TiGeRuO6 (No. 35) by ML-r2SCAN → net magnetic moment μ 0.000 μB per atom
Zn2Ga2O5 (No. 194) by ML-r2SCAN → m_dh* 6.6 m_e